Machine-learning estimates for possibly hypothetical materials

Task: estimate the ML-r²SCAN result for Y3Rh2Pt2Ge4 in Immm.
Answer: reflectance (450 nm) 42.3 %

Task: estimate the ML-r²SCAN result for Hf5In3Co3Ge4 in P-1.
Answer: reflectance (450 nm) 49.9 %

Q: What does ML-r²SCAN give for Sr2MgAl4Co2 in P4/mmm?
A: The reflectance (450 nm) is 48.9 %.

Task: estimate the ML-r²SCAN result for Zr6In5Ga in Immm.
Answer: reflectance (450 nm) 45.8 %

Q: What does ML-r²SCAN give for LiCaSi2 in Pnma?
A: The reflectance (450 nm) is 38.4 %.

Q: What does ML-r²SCAN give for Y2PdZn3 in Fmmm?
A: The reflectance (450 nm) is 44.9 %.

Q: What does ML-r2SCAN+rVV10 give for BaNiC in I4/mcm?
A: The reflectance (450 nm) is 38.1 %.

Q: What does ML-r2SCAN+rVV10 give for BiSn3S4 in R-3m?
A: The reflectance (450 nm) is 57.2 %.

Task: estimate the ML-r²SCAN result for Sc2CoNi3 in R-3m.
Answer: reflectance (450 nm) 56.4 %

Q: What does ML-r²SCAN give for CuGa2Al in P4/mmm?
A: The reflectance (450 nm) is 83.8 %.

Q: What does ML-r²SCAN give for Hf4PdIn in P4/mmm?
A: The reflectance (450 nm) is 52.8 %.

Task: estimate the ML-r²SCAN result for Sr2Ag12Al5 in R-3m.
Answer: reflectance (450 nm) 64.5 %